Estimated by a model fitted to DFT

We ran ML-predicted HSE06 on the Mg–Br complex (Mg_{Hf}–Br_{O}) in zircon-type hafnium silicate (remark: shallow levels aren't counted) and found that its transition level ε(3+/+) measured from the VBM is 0.22 eV. When As on O's site next to interstitial Co in wurtzite ZnO (P63mc) is calculated with ML-estimated HSE06, the binding energy Eb (isolated defects minus complex) for (As_{O}–Coᵢ)[+] from As_{O}[0] + Coᵢ[+] is 1.16 eV. We ran ML-HSE06 on the vacancy–Cl complex (V_{N}–Cl_{N}) in wurtzite aluminum nitride (P6₃mc, #186) (remark: shallow levels aren't counted) and found that its transition level ε(0/-) measured from the VBM is 5.11 eV. We ran ML-estimated HSE06 on P on Si's site next to a vacancy of Si in 4H-SiC (P63mc) (remark: shallow levels aren't counted) and found that its transition level ε(-/2-) measured from the VBM is 2.32 eV. We ran ML-HSE06 on Asᵢ diffusion in monoclinic ZrO₂ (zirconium dioxide) (P2₁/c, #14) (monoclinic, q=+3) and found that its migration barrier is 3.03 eV. When the Ni–Cl complex (Niᵢ–Clᵢ) in wurtzite gallium nitride is calculated with surrogate HSE06, the binding energy Eb (isolated defects minus complex) for (Clᵢ–Niᵢ)[-] from Clᵢ[-] + Niᵢ[0] is 0.5 eV. We ran estimated HSE06 on the Ni–Hf complex (Ni_{Ti}–Hf_{Ti}) in rutile (titanium dioxide) (remark: shallow levels aren't counted) and found that its transition level ε(0/2-) measured from the VBM is 0.98 eV. We ran ML-estimated HSE06 on the Y–Se complex (Y_{Ge}–Se_{O}) in alpha-quartz germania and found that its binding energy Eb (isolated defects minus complex) for (Se_{O}–Y_{Ge})[2+] from Se_{O}[+] + Y_{Ge}[+] is 2.49 eV.